Surrogate-model predictions

Calculations on the radium(110) [Im3̄m]/LuRh₂(110) [Fd3̄m] interface with surrogate r2SCAN+rVV10 yield a work of separation of 2.1 J m⁻².
With surrogate r2SCAN+rVV10, we obtain for the hafnium monosilicide (001) [Pnma]/SrGa₄(101) [I4/mmm] interface a work of separation of 2 J m⁻².
With surrogate r2SCAN+rVV10, we obtain for the silicon(100) [Fd3̄m]/gallium phosphide (111)A [F4̄3m] interface a work of separation of 1.7 J m⁻².
With surrogate r2SCAN+rVV10, we obtain for the niobium nitride (101̄1) [P6̄m2]/InGaO₃(0001) [P6₃/mmc] interface (remark: this method failed a lab check: work of separation) a work of separation of 2.8 J m⁻².
Calculations on the niobium disilicide (101̄1) [P6₂22]/lead(100) [Fm3̄m] interface with surrogate r2SCAN+rVV10 yield a work of separation of 1.5 J m⁻².
With surrogate r2SCAN+rVV10, we obtain for the dinickel silicide (001) [Pnma]/copper diselenide (010) [Pnnm] interface a work of separation of 2.3 J m⁻².
Calculations on I4/mmm In(101) on R-3m CuFeO2(01-12) with surrogate r2SCAN+rVV10 (remark: this method failed a lab check: work of separation) yield a work of separation of 0.8 J m⁻².
With surrogate r2SCAN+rVV10, we obtain for the YAg(110) [Pm3̄m]/strontium nitride iodide (0001) [R3̄m] interface (remark: this method failed a lab check: work of separation) a work of separation of 0.4 J m⁻².